Surrogate-model predictions for known or invented materials (not calculations):

With ML-HSE06 hybrid DFT, we obtain for a (0001)-oriented surface of rhombohedral TlTe$_{3}$O$_{6}$F [R$\bar{3}$, #148] (from the bulk band edges) an IP of 6.22 eV.
With ML-HSE06 hybrid DFT, we obtain for the (0001) surface of Ca2CuSbTe [P63/mmc] (from the bulk band edges) an IP of 4.21 eV.
Calculations on a (10$\bar{2}$)-oriented surface of monoclinic Cs$_{2}$RaCo(CN)$_{6}$ [P2$_{1}$/c, #14] (from the bulk band edges) with ML-HSE06 hybrid DFT yield an IP of 7.22 eV.
Calculations on a (110)-oriented surface of monoclinic Ca$_{3}$BeSi$_{5}$Tc$_{3}$O$_{20}$ [Cm, #8] (from the bulk band edges) with ML-r2SCAN meta-GGA yield an IP of 5.80 eV.
With ML-r2SCAN meta-GGA, we obtain for a (111)-oriented surface of orthorhombic Ni$_{2}$ZrO$_{4}$ [Pbam, #55] (from the bulk band edges) an IP of 5.54 eV.
With ML-HSE06 hybrid DFT, we obtain for the (111) surface of AgFe(SO4)2 [C2/m] (from the bulk band edges) an IP of 8.55 eV.
With ML-HSE06 hybrid DFT, we obtain for a (110)-oriented surface of tetragonal CuAl$_{2}$PN$_{4}$ [I$\bar{4}$2m, #121] (from the bulk band edges) an IP of 6.08 eV.
With ML-HSE06 hybrid DFT, we obtain for a (010)-oriented surface of orthorhombic Ge$_{2}$Sb$_{2}$S$_{7}$ [Fdd2, #43] (from the bulk band edges) an IP of 6.74 eV.
Calculations on a (010)-oriented surface of orthorhombic RbSc$_{2}$FeCl$_{8}$ [Pnnm, #58] (from the bulk band edges) with ML-HSE06 hybrid DFT yield an IP of 4.89 eV.
Calculations on a (10$\bar{1}$0)-oriented surface of hexagonal calcium cyanamide [P6$_{3}$/mmc, #194] (from the bulk band edges) with ML-r2SCAN meta-GGA yield an IP of 5.18 eV.
With ML-HSE06 hybrid DFT, we obtain for a (001)-oriented surface of orthorhombic Cs$_{2}$AgVS$_{4}$ [Fddd, #70] (from the bulk band edges) an IP of 4.94 eV.
With ML-r2SCAN+rVV10, we obtain for the (10-1) surface of BiSrAsS4 [P21] (from the bulk band edges) an IP of 5.32 eV.